Neither calculated nor measured, every value below is a machine-learned model's estimate of what the named method would find. Some random noise has been added.

System: the N_O substitutional defect next to interstitial Pt in Sc2O3; functional: ML-HSE06; neutral-pair binding energy (positive when the pair is more stable than its separate neutral parts): 4.4 eV.
For a substitutional Mg atom at the interface of LaSn3 on Si(110) (remark: an idealized interface), the segregation energy per atom (most stable interface position minus a position inside the semiconductor) expected from ML-r2SCAN is about -3.6 eV.
As for a cluster of one N and two Be substituted next to a vacancy in Ge (Fd-3m), the total binding energy (fully separated minus clustered, neutral charge states throughout) with ML-HSE06 comes out at about 3.2 eV.
The defect binding energy (pair and separate parts all uncharged, positive means bound) for a single B atom replacing Si adjacent to a substitutional Ni atom in silicon, according to ML-HSE06, is -0.32 eV.
ML-r2SCAN puts the dopant segregation energy (best interface site relative to the semiconductor interior, negative if the interface is preferred) for the Sn_Si substitutional defect at the buried interface of V3Si-covered Si(110) (remark: an idealized interface) at -0.2 eV.
ML-HSE06 puts the neutral-state binding energy for a defect pair in bulk hexagonal BN with the Ru_i defect next to one La atom in place of a host B atom at about 1.6 eV.
Our ML-r2SCAN estimate of the relaxed work of separation (impurity left on the energetically preferred surface) for the Ni(111)/Ti-ended Ti3AlC2(0001) (312 MAX structure) boundary decorated with 3.1 atoms of B per square nanometre (remark: not checked against measurements) is 5.35 J/m2.
Property: incremental binding energy (separate cluster and interstitial minus the combined complex, all neutral); system: the Ru interstitial bound to a dopant-vacancy complex of composition CV in Si; ML-HSE06 value: 4.9 eV.
The dopant segregation energy (positive if the dopant prefers the semiconductor interior to every interface site) for the Pd/Si(111) interface with As substituting for Si (remark: an idealized interface), according to ML-r2SCAN, is about -1.1 eV.
At the ML-r2SCAN level, the interfacial segregation energy for HfSi on SiGe(110) with Te at a site normally held by Si at the interface (remark: an idealized interface) is -2.00 eV.
The table lists the ML-r2SCAN+rVV10 relaxed separation energy per unit area for the Sb(0001)/ruthenium diboride-type RuB2(110) interface with a sheet density of 1.1e15 C atoms per cm² (remark: this method has passed no lab check, and failed one on pairs that react) as about 0.5 J/m2.
Note that the ML-HSE06 binding energy (drop in energy from two distant neutral defects to one neutral pair) for Re occupying one Zr site directly beside P on the O sublattice in ZrO2 is 1.9 eV.
[ML-r2SCAN] The relaxed work of separation for TiN(001)/HfSi(111) (FeB structure) with 7.3 atoms/nm² of Cl between film and substrate (remark: not checked against measurements) is about 0.4 J/m².
For SiGe with the Sn-on-Si substitution sitting right next to the N interstitial, we find the ML-HSE06 pair stabilization energy (energy saved by combining two neutral defects into a neutral complex) to be 0.2 eV.
[ML-HSE06] The binding energy (energy released when two neutral defects form a neutral pair) for a complex of Hf substituting for W and O on the S sublattice at nearest-neighbour separation in bulk 2H-WS2 is 0.48 eV.
